Surrogate-model predictions

Calculations on P4/nmm PrOI(001) on Pnma SnSe(100) with ML-estimated r2SCAN+rVV10 yield a work of separation of 0.21 J/m².